Al2Be11Si11P24 (space group P1), (010) surface, from the bulk band edges by ML-DFT-r2SCAN => VBM depth below vacuum 5.63 eV
Np2SmTbO8 (space group P-3), (10-11) surface by an ML model of the study of adsorption in HSE06 (starting from r2SCAN's structures) => HSE06 adsorption energy of OH 1.15 eV
IrCo (space group R-3m) by ML-DFT-r2SCAN => bulk modulus K 278 GPa
NbAsO5 (space group Pnma), neutral oxygen vacancy (V(O)), O-rich conditions by ML-DFT-r2SCAN => ΔE_f 2.08 eV
FrLaSe2 (space group R-3m) by ML-DFT-r2SCAN => elastic shear modulus 17.8 GPa
V2C contact on F-terminated diamond (100) by ML-DFT-r2SCAN => interfacial energy σ -1.13 J m⁻²
Er2S3 (space group Pnma), (112) surface, from the bulk band edges by ML-r2SCAN+rVV10 (remark: 4f levels left out) => VBM depth below vacuum 5.69 eV
crystalline AlW/a-ZrO2 interface, interfacial oxygen 4.5 nm⁻² by ML-DFT-r2SCAN (remark: a learned potential made the glass; this method failed a lab check) => effective work function (EWF) 3.83 eV
Ti4Ca4Si3 (space group C2/c), (13-3) surface by ML-RPBE => sulfur adsorption energy calculated with the RPBE functional -3.34 eV
Pnma GdScO3 (001) on top of I-42d CuGaSe2 (101) by ML-r2SCAN+rVV10 (remark: this method failed a lab check) => work of separation (WoS) 0.99 J m⁻²
LiEu2C5S4N5 (space group I-4) by ML-DFT-HSE06 => predicted band-gap energy 2.52 eV
R-3m RbLuS2(10-14) on Fm-3m KF(100) by ML-r2SCAN+rVV10 with HSE06 band edges => E_v(film) - E_v(substrate) 4.79 eV